A fitted model's guesses for real and hypothetical materials (not simulated directly)

Compound	Symmetry	Theory	Remark	Result
Al$_2$TaLi$_5$Sr$_2$O$_{10}$	R32	ML-r2SCAN	-	vib. free energy (600 K) -27 meV atom⁻¹
zinc metatitanate (ZnTiO$_3$)	R3c	ML-r2SCAN	-	maximum longitudinal g coefficient 45 mV m/N
Ni$_5$MgBa$_{10}$Te$_8$O$_{40}$	P$\bar{1}$	ML-r2SCANh	-	ρ$_{calc}$ 6.45 g/cm3
Si$_5$Zn$_2$Au	I4/mcm	ML-r2SCAN	-	solar absorptance at zero transmittance 44.3 %
CrY$_6$Si$_2$S$_{14}$	P1	ML-r2SCAN shifted to the HSE06 gap	-	estimated E$_{onset}$ − E$_g$ 0.100 eV
Ir$_4$Zr$_4$Ho$_3$Y	P4/mmm	ML-r2SCAN	-	RMS Fermi velocity 2.82 ×10⁵ m/s
Ba6Sn4Ge	I4/mcm	ML-r2SCAN	-	largest phonon DOS gap 14 cm-1
Fe$_{55}$Hf$_{22}$P$_{23}$ metallic glass (at.%)	-	ML-r2SCAN	a learned potential made the glass	average number of nearest neighbors per atom 11.8
(H$_3$O)Sc(H$_5$O$_2$)F$_5$·2H$_2$O	Pc	ML-r2SCAN+rVV10 and HSE06	-	optical reflectivity at photon energies below E$_g$ 0.0351
Si10H17BN4O5	P21	ML-r2SCAN+rVV10	-	electron DOS effective mass 4.5 m_0
AlSc$_9$Y$_4$Se$_3$O$_3$	Fddd	ML-r2SCAN	-	luminous transmittance T$_{lum}$ for a 10 nm thin film 35.5 %
ScZr$_2$HfTe$_4$	R3m	ML-r2SCAN+rVV10	-	CIELAB lightness L* 70.6
Mn6Se11	P-1	ML-r2SCAN+U	-	bulk/shear modulus ratio 1.89
Fm-3m Cu(110) on R-3m CaCN2(01-12)	-	ML-r2SCAN+rVV10 with HSE06 band edges	this method failed a lab check	Schottky barrier to the valence band 2.59 eV
AlInMgS$_4$	I$\bar{4}$	ML-r2SCAN	-	electron polaron coupling constant α 0.92
PbCa$_5$Br$_{12}$	C2/m	ML-r2SCAN+rVV10	-	C$_{13}$ 10 GPa
SnFeCr$_2$	Imm2	ML-OFR2	-	magnetization 0.005 T
Ta$_2$GeO$_6$	C2/m	ML-r2SCAN	-	C$_{13}$ 68 GPa
BaTi3Ga5	P3121	ML-r2SCAN	-	D(E$_F$) 0.508 per eV per atom
Y2AuZn4Ga3	P-4m2	ML-r2SCAN	-	RMS Fermi velocity 7.65 ×10⁵ m/s
rubidium tetrafluorobromate (RbBrF$_4$)	Immm	ML-r2SCAN	-	vib. free energy (1000 K) -395 meV atom⁻¹
Ag$_2$HfSeO	R3	ML-r2SCAN	-	imaginary part of the interband dielectric function at 1 eV 9.5
C$_5$H$_4$N$_2$O$_4$Zn	P2$_1$/c	ML-r2SCAN with spin–orbit coupling	-	electronic band gap at the r2SCAN+SOC level 3.44 eV
Mg$_2$Fe$_4$La$_3$	C2/m	ML-r2SCAN	-	RMS Fermi velocity 1.98 ×10⁵ m/s
Cr$_2$P$_3$O$_{12}$	R$\bar{3}$c	ML-r2SCAN+U	-	vib. free energy (1000 K) -154 meV atom⁻¹
SnAu$_2$C	R$\bar{3}$m	ML-r2SCAN	-	volume-normalised absorption cross-section of a small spherical particle in water over 700–1350 nm 3.26 μm²/μm³
Ga$_3$Zn$_2$Eu$_5$Si$_3$Ge$_2$	P2	ML-r2SCAN	-	wavelength of the reflectance dip 619 nm
Ga$_2$Rh$_2$Ba$_2$B	C2/m	ML-r2SCAN	-	shear wave velocity 1.82 km/s
tetragonal CuGaS$_2$(110) deposited on trigonal CaZn$_2$P$_2$(10$\bar{1}$1)	-	ML-r2SCAN+rVV10	-	shortest nearest-neighbour distance across the interface 2.30 Å
Ga$_2$CdI$_2$Cl$_6$	P$\bar{3}$	ML-r2SCAN with spin–orbit coupling	-	electronic band gap at the r2SCAN+SOC level 2.63 eV
GdAcO$_3$	Imma	ML-r2SCAN	-	cell volume per atom 16.7 Å3/atom
CrInTeO$_6$	P$\bar{3}$1c	ML-r2SCAN+U and HSE06	-	sum of infrared (IR) band intensities 6434 km/mol